1. amorphous Ti54Si46 oxynitride with 50% N: ML-r²SCAN (remark: a learned potential made the glass) static relative permittivity ε_r 17
2. melt-quenched amorphous Si0.6Al0.31La0.09O1.8: ML-r²SCAN (remark: a learned potential made the glass) static relative permittivity ε_r 6.4